Rough figures, taken from calculations and perturbed at random.

Question: For an O_As center in zinc blende AlAs (F-43m, cubic), what is the (0/-) charge transition level above the VBM in approximate HSE06? Answer: about 1.35 eV.
The short answer is that the approximate HSE06 (0/-) charge transition level above the VBM for Ga on Sb's site in zinc-blende GaSb (F-43m) (remark: Ga_Sb(0) may not be converged; Ga_Sb(-1) may not be converged) is 0.3 eV.
The value we adopt for the approximate PBE0 (3-/4-) charge transition level above the VBM of a vacancy of O next to a vacancy of O in HfSiO4 (I41/amd) is about 7.14 eV.
In this work, the (-/2-) charge transition level above the VBM for Sr on Hf's site next to interstitial Li in monoclinic HfO2 (P21/c) (remark: at or just beyond a band edge in HSE06) at the approximate PBE0 level is 5.89 eV.
Within the approximate r2SCAN approximation, the (+/-) charge transition level above the VBM for the (V_O–H_i) defect complex in alpha-BeO (remark: the atom fills the vacancy) takes the value 6.47 eV.
Approximate r2SCAN predicts the (-/2-) charge transition level above the VBM for the (B_C–H_i) defect complex in diamond (C) to be 4.7 eV.
Approximate r2SCAN puts the (3-/4-) charge transition level above the VBM for the (W_Hf–V_Hf) defect complex in HfZrO4 (Pc, monoclinic, an ordered alloy) (remark: W_Hf–v_Hf(-4) may not be converged; W_Hf–v_Hf can rearrange into a lower defect; a level of W_Hf–v_Hf may be missing) at 4.16 eV.
The approximate HSE06 data give the (+/0) charge transition level above the VBM for interstitial H in C (Fd-3m) as 1.6 eV.
Approximate r2SCAN (3+/+) charge transition level above the VBM for the (B_Be–V_O) defect complex in bromellite (BeO) (remark: B_Be–v_O can rearrange into a lower defect): 2.41 eV.
If approximate r2SCAN is used for the (Ba_Hf–Y_Hf) defect complex in monoclinic HfO2 (remark: Ba_Hf–Y_Hf(0) has rearranged away from the named sites; the host may rearrange around Ba_Hf–Y_Hf(0); Ba_Hf–Y_Hf(-1) has rearranged away from the named sites; the host may rearrange around Ba_Hf–Y_Hf(-1)), the resulting (0/-) charge transition level above the VBM is about 0.5 eV.
